Estimates, from a fitted model

# ML-estimated band gap [eV]; ML-estimated mean atomic volume [Å³]; ML-estimated energy of formation [eV/atom]; ML-estimated characteristic Debye temperature [K]; ML-estimated linear coefficient of thermal expansion [10⁻⁶/K]
Cs1.97K0.03AgBiBr6: 2.1 36 -1.26 137 25.4
Y0.15Bi0.85VO4: 2.7 13.7 -2.12 324 8.9
Cr4LiBiO14: 1.9 14.3 -1.65 296 14.3
CaTi4O9: 3.2 11.2 -3.34 611 9.2
ScClO: 5.7 17.9 -3.34 358 11.8
Pmn2_1 Zn2GaAgO4: 2.2 12.8 -1.58 317 3.9
CsHoZnS3: 3.3 27 -1.78 221 18.6
Cs2Se (dicesium selenide): 3.3 44 -1.32 114 34.9
Sb17H17S2: 1.4 20 0.08 173 22.0
RbEr2SiS7: 3.0 24 -1.64 251 14.9
P-42m TlAl5Te8: 1.6 32 -0.61 175 12.2
Hf0.04Zr0.96TaN3: 1.6 11.2 -1.47 531 6.8
CaMg1.7Zn0.3N2: 2.9 13.5 -0.94 600 11.3
Pb0.92Ta0.08Al2S4: 2.7 23 -1.12 250 13.4
InSb0.98Bi0.02: 0.17 34 -0.15 204 5.0
Cu0.42In1.7Al0.3Se3: 1.3 27 -0.65 202 9.4
Cu2.88Fe0.12O4: 1.1 10.7 -0.69 406 8.1
Pr2Mg2Te6P2S7: 1.7 27 -0.98 210 14.9
K2Nd2Sb2Se9: 1.4 29 -1.14 183 20.3
Ga2GeSe0.62O0.38: 1.1 21 -0.55 291 9.9
R3c Ag3PSe3: 2.0 23 -0.15 129 17.9
ZrZnO3: 5.1 11.5 -2.97 503 8.5
Al0.75Ga0.25H: 2.0 12.8 -0.01 429 19.0
CoC1.98O0.02S2N2: 3.1 16.9 0.14 258 16.6
BaTbAgS3: 2.5 24 -1.87 252 14.0
Ca2GaSbS6: 2.3 24 -1.29 268 13.0
SrIn2(As2O7)2: 3.6 13.6 -1.84 377 7.7
Li6PS5Br: 3.7 18.9 -1.28 331 24.6
Ga2Mn0.45Se4Zn0.55: 2.4 24 -0.81 242 9.0
Er0.03Au0.97Cl3: 1.9 27 -0.37 124 30.0
Cd6S5Se: 2.2 25 -0.77 208 4.0
Rb4Eu2Se5: 1.5 35 -1.65 161 23.1